Estimated by a model fitted to DFT

Task: estimate the estimated DFT-HSE06 result for a W-on-Hf substitution complexed with a Nb-on-Hf substitution in monoclinic hafnia (remark: shallow levels aren't counted).
Answer: transition level above valence band (+3/+2) 2.67 eV

Task: estimate the surrogate DFT-HSE06 result for an interstitial K atom complexed with a S-on-C substitution in 3C-silicon carbide.
Answer: binding energy (positive if they attract) (between neutral defects) -0.42 eV